Q: What does ML-r2SCAN+rVV10 give for amorphous Si48Ti28Al24 oxynitride with 50% N (remark: a learned potential made the glass)?
A: The mass density (ρ) is 3.23 g/cc.

Q: What does ML-r²SCAN give for a-Co0.58Hf0.17B0.14Cr0.11 (remark: a learned potential made the glass)?
A: The mass density (ρ) is 9.94 g/cc.

Task: estimate the ML-r²SCAN result for a-Ni0.56P0.36Zr0.08 (remark: a learned potential made the glass).
Answer: mass density (ρ) 6.79 g/cc

Task: estimate the ML-r2SCAN+rVV10 result for amorphous Si62B38 oxynitride with 22% N (remark: a learned potential made the glass).
Answer: mass density (ρ) 2.20 g/cc